Approximate values from a learned model for possibly hypothetical materials (not first-principles results):

the hexagonal CaFe2Ga9(0001) surface (space group P6/mmm) was studied in ML-r2SCAN meta-GGA, where its work function φ equals 3.95 eV. hexagonal ZrMoP (space group P-62m) was studied in ML-r2SCAN meta-GGA, where its orientation-averaged linear expansion coefficient α(300 K) equals 6.7 ppm/K. Within ML-r²SCAN+rVV10 with HSE06 band edges, tetragonal NbP(103)/tetragonal AlGaAs2(100) [zincblende (110)] (remark: this method failed a lab check) is found to have a Schottky barrier to the conduction band of 0.90 eV. amorphous germanium-tellurium-selenium (37 at.% Ge, 27 at.% Te and 36 at.% Se) was studied in ML-r²SCAN+rVV10 (remark: a learned potential made the glass), where its formation energy equals -0.07 eV atom⁻¹. rhombohedral potassium lutetium sulfide (space group R-3m) (300 K) was studied in ML-r2SCAN meta-GGA, where its lattice thermal conductivity without isotope scattering equals 5.3 W/(m K). Sn vacancy in Ag2BeSnSe4 (space group I-4) was studied in ML-r²SCAN+rVV10 with HSE06 band edges (remark: further charges may be stable), where its E(-/0) - E_VBM equals 1.07 eV. Within ML-HSE06 hybrid DFT, the monoclinic CdSi2O5(1 0 0) surface (space group C2/c) (from the bulk band edges) is found to have an ionization potential (IP) of 8.01 eV. monoclinic Cu4ZnO3 (space group P21/c) was studied in ML-r2SCAN meta-GGA, where its hole eff. mass equals 2.09 m₀.